Within ML-r²SCAN, PdScY<sub>2</sub> (space group No. 123) is found to have a worst-axis ρ<sub>0λ</sub> of 28 ×10⁻¹⁶ Ω m².
CoNi<sub>4</sub>Fe (space group No. 65) was studied in ML-r²SCAN, where its worst-axis ρ<sub>0λ</sub> equals 10 ×10⁻¹⁶ Ω m².
Within ML-r2SCAN+rVV10, AlHfSe2 (space group R3m) is found to have a worst-axis ρ<sub>0λ</sub> of 58 ×10⁻¹⁶ Ω m².
Within ML-r²SCAN, lanthanum chromium triantimonide (LaCrSb<sub>3</sub>) (space group No. 57) is found to have a worst-axis ρ<sub>0λ</sub> of 164 ×10⁻¹⁶ Ω m².
MoTaPd<sub>2</sub> (space group No. 41) was studied in ML-r²SCAN, where its worst-axis ρ<sub>0λ</sub> equals 15 ×10⁻¹⁶ Ω m².
Within ML-r²SCAN, NbCrTe<sub>5</sub> (space group No. 3) is found to have a worst-axis ρ<sub>0λ</sub> of 188 ×10⁻¹⁶ Ω m².
Ag<sub>6</sub>CaGe<sub>2</sub> (space group No. 123) was studied in ML-r²SCAN, where its worst-axis ρ<sub>0λ</sub> equals 16 ×10⁻¹⁶ Ω m².
Within ML-r²SCAN, V<sub>3</sub>Pt<sub>2</sub>Ca<sub>3</sub> (space group No. 63) is found to have a worst-axis ρ<sub>0λ</sub> of 65 ×10⁻¹⁶ Ω m².